# Approximate values from a learned model for known or invented materials (not first-principles results)

ML-r2SCAN gives La3Fe3Cu [C2/m] a highest plasma frequency ωp in any direction of 2.0 eV.
ML-r2SCAN gives CuPdZn₁₁ [C2/m, monoclinic] a highest plasma frequency ωp in any direction of 7.6 eV.
ML-r2SCAN gives Sc₂NiAs [Amm2, orthorhombic] a highest plasma frequency ωp in any direction of 4.2 eV.
ML-r2SCAN predicts that Sr₂TiN₂ [Cmce, orthorhombic] has a highest plasma frequency ωp in any direction of 2.8 eV.
ML-r2SCAN predicts that K2SrTe3Pd6O21 [P4/mmm] has a highest plasma frequency ωp in any direction of 1.9 eV.
ML-r2SCAN gives Ba₂Ni₃Al₅ [P1̄, triclinic] a highest plasma frequency ωp in any direction of 2.9 eV.
ML-r2SCAN predicts that SmY₅ [Cm, monoclinic] has a highest plasma frequency ωp in any direction of 2.7 eV.
ML-r2SCAN gives Ca₈CuPt₂ [Cm, monoclinic] a highest plasma frequency ωp in any direction of 2.7 eV.